Estimated by a model fitted to DFT

When the cubic ScPdSb(100)/cubic NbRuSb(110) interface is calculated with ML-estimated r2SCAN+rVV10, the work of separation is 2.14 J/m². We ran ML-estimated r2SCAN+rVV10 on the cubic LuIr2(100)/orthorhombic copper germanium telluride (101) interface and found that its work of separation is 2.87 J/m². We ran ML-estimated r2SCAN+rVV10 on Im-3m Na(110) on Im-3m W(100) and found that its work of separation is 1.33 J/m². We ran ML-estimated r2SCAN+rVV10 on the orthorhombic Pd3Te2(110)/cubic zinc sulfide (111)A interface (remark: this method failed a lab check: work of separation) and found that its work of separation is 1.14 J/m². When the cubic HfIr3(111)/rhombohedral diyttrium carbide (0001) interface is calculated with ML-estimated r2SCAN+rVV10, the work of separation is 3.72 J/m². We ran ML-estimated r2SCAN+rVV10 on the cubic ScPt3(110)/tetragonal germanium dioxide (101) interface (remark: this method failed a lab check: work of separation) and found that its work of separation is 2.35 J/m². When Fm-3m Pt(100) on Fm-3m NbC(100) is calculated with ML-estimated r2SCAN+rVV10, the work of separation is 3.52 J/m². When the cubic ScNi2(111)/cubic indium arsenide (111)A interface is calculated with ML-estimated r2SCAN+rVV10 (remark: this method failed a lab check: work of separation), the work of separation is 2.44 J/m². When the tetragonal molybdenum disilicide (110)/hexagonal praseodymium(0001) interface is calculated with ML-estimated r2SCAN+rVV10, the work of separation is 3.02 J/m². We ran ML-estimated r2SCAN+rVV10 on Al2SiO5(101) (andalusite type) with an iridium(111) overlayer (remark: this method failed a lab check: a work of adhesion's change between two substrates) and found that its work of separation is 0.93 J/m². When the tantalum nitride (11-20) (P-6m2)/rhombohedral bismuth(01-12) interface is calculated with ML-estimated r2SCAN+rVV10, the work of separation is 2.02 J/m². When I4/mmm Ba2ZnN2(001) on Pm-3m ScF3(100) is calculated with ML-estimated r2SCAN+rVV10, the work of separation is 0.49 J/m².